# Properties predicted by machine learning for materials that may not exist (not first-principles results)

| Crystal | Symmetry | Case | Method | Remark | Result |
|---|---|---|---|---|---|
| Cd0.8125Zn0.1875Se/GaSb0.8125As0.1875 heterojunction, pseudomorphic on InP(001) | - | - | ML-HSE06 with spin–orbit coupling | this method failed a lab check | valence-band edge of Zn0.1875Cd0.8125Se above that of GaAs0.1875Sb0.8125 -1.4 eV |
| HoCuO2 | R-3m | Cl on O's site | ML-HSE06 | further charges may be stable; 4f levels left out | (−/0) level relative to the valence band maximum 2.9 eV |
| Nb5 Si3 | I4/mcm | silicon–niobium anti-site defect pair, charge: 0 | ML-r2SCAN | - | energy cost of swapping two nearby atoms 4.1 eV |
| Al1 Ca1 F14 K3 Mg3 | R-3m | at T = 300 K | ML-r2SCAN | - | lattice contribution to thermal conductivity in the isotopically pure limit 2.0 W/m-K |
| RhTc in contact with ZrO2 | - | - | ML-r2SCAN | a learned potential made the glass | W_sep (unrelaxed) 2.2 J/m^2 |
| Ba2 O5 W1 | Pnma | (101)-oriented surface, from the bulk band edges | ML-r2SCAN | - | ionization potential 4.9 eV |
| Mg3PdBi | P21/m | - | ML-r2SCAN | - | room-temperature resistivity 32 μΩ-cm |
| BaIn2O4 | Cmcm | - | ML-HSE06 | - | estimated band gap E_g 2.9 eV |